A fitted model's guesses for possibly hypothetical materials (not calculations):

ML-r²SCAN+rVV10 with HSE06 band edges gives P213 PtAl(100) on Ia-3 In2O3(100), fit 2 (remark: this method failed a lab check) an electron barrier of -0.22 eV. ML-r²SCAN+U on a learned potential's paths gives O migration by the interstitial mechanism in SrNiO2 (Cmcm) (charge: -2, path: the easiest) a migration barrier of 1.40 eV.